| Compound | Symmetry | Case | Functional | Remark | Donor level (0/+) above Ev [eV] |
|---|---|---|---|---|---|
| Mn3SrO4 | Cmc2_1, no. 36 | strontium interstitial | ML-r2SCAN with HSE06 band edges | further charges may be stable | 2.51 |
| Sc2CuAgO4 | P-6m2, no. 187 | vacant silver site | ML-r2SCAN with HSE06 band edges | further charges may be stable | 0.09 |
| Mo2RuSe4 | P-1, no. 2 | iodine on the selenium site | ML-r2SCAN with HSE06 band edges | further charges may be stable | 0.91 |
| Bi2Si3O9 | P6_3/m, no. 176 | osmium on the oxygen site | ML-HSE06 | further charges may be stable | 2.27 |
| Zn2SiO4 | P2_1/c, no. 14 | aluminum on the zinc site | ML-HSE06 | further charges may be stable | 4.69 |
| MgCuGe2O6 | C2/c, no. 15 | chlorine on the oxygen site | ML-HSE06 | further charges may be stable | 2.92 |
| Sr2YSbO6 | P21/c | Co on Sb's site | ML-HSE06 | further charges may be stable | 0.63 |
| Hf3ZrO8 | P1 | O vacancy | ML-r2SCAN with HSE06 band edges | further charges may be stable | 4.04 |
| AEL-type AlPO4 | - | nickel on the aluminum site | ML-r2SCAN with HSE06 band edges | further charges may be stable | 0.86 |
| AlInSr2Se5 | Cmc2_1, no. 36 | praseodymium on the strontium site | ML-HSE06 | further charges may be stable; 4f levels left out | 2.20 |
| CNAS (NbAl3Ca3Si2O14) | - | cadmium interstitial | ML-r2SCAN with HSE06 band edges | further charges may be stable | 4.31 |
| ZnMg2O3 | Cmc2_1, no. 36 | cerium on the zinc site | ML-DD-RSH-CAM | further charges may be stable | 5.85 |
| ordered W0.5Mo0.5S2 | Cmm2, no. 35 | hydrogen interstitial | ML-r2SCAN+rVV10 with HSE06 band edges | further charges may be stable | 0.95 |
| Hf3GeO8 | Immm, no. 71 | hafnium interstitial | ML-DD-RSH-CAM | further charges may be stable | 5.44 |
| PbCdO3·H2O | Amm2, no. 38 | europium on the lead site | ML-r²SCAN | further charges may be stable | 1.04 |
| elpasolite ErNaCs2Cl6 | - | iridium on the sodium site | ML-HSE06 | further charges may be stable; 4f levels left out | 3.62 |
| BBi3N4 | Cm, no. 8 | bismuth interstitial | ML-HSE06 | further charges may be stable | 1.21 |
| Si5Sb6As4S25 | C2/c, no. 15 | fluorine on the sulfur site | ML-HSE06 | further charges may be stable | 1.75 |
| chalcopyrite BeGeP2 | - | aluminum on the beryllium site | ML-HSE06 | further charges may be stable | 1.58 |
| C5H8N4OS | P2_1/c, no. 14 | nitrogen interstitial | ML-HSE06 | further charges may be stable | 1.16 |
| VLaN3 | P2_1/c, no. 14 | vacant nitrogen site | ML-DD-RSH-CAM | further charges may be stable | 1.08 |
| SrBe3O4 | P-62c | Cl on O's site | ML-HSE06 | further charges may be stable | 5.18 |
| Te | Fd-3m | Cl on Te's site | ML-HSE06 | further charges may be stable | 0.47 |
| PdCa4Se3 | R-3m, no. 166 | antisite selenium on the palladium sublattice | ML-r2SCAN+rVV10 with HSE06 band edges | further charges may be stable | 0.51 |